These calculated values have been blurred a little, so none is exact

| Crystal | Space group | Case | Theory | Remark | Result |
|---|---|---|---|---|---|
| monoclinic ZrO2 | P21/c | Sc on Zr's site next to interstitial F | approximate HSE06 | Sc_Zr–F_i can rearrange into a lower defect; F_i can rearrange into a lower defect | association energy for Fermi level in the middle of the gap (positive means attraction) -0.29 eV |
| o-HfO2 | Pca21 | strontium–lanthanum complex (Sr_Hf–La_Hf) | approximate HSE06 | the host may rearrange around La_Hf–Sr_Hf(0) | association energy for (La_Hf-Sr_Hf)^0 formed from La_Hf^0 + Sr_Hf^0 (positive means attraction) 0.54 eV |
| cubic Y2O3 | Ia-3 | fluorine–aluminum complex (F_O–Al_Y) | approximate HSE06 | - | association energy for neutral pair from neutral constituents (positive means attraction) 0.5 eV |
| beta-Ga2O3 | C2/m | N on O's site next to Si on Ga's site | approximate HSE06 | the host may rearrange around N_O–Si_Ga(+6); N_O–Si_Ga(+6) may not be converged | association energy for Fermi level at the host's own trapped hole's level (positive means attraction) -1.34 eV |